Formula & Method & Valence offset (film less substrate) [eV] \\
\hline
orthorhombic AlInN$_{2}$(010) [wurtzite (10-10)]/δ-ZnCl$_{2}$(010) stack & ML-r2SCAN+rVV10 with HSE06 band edges & 1.71 \\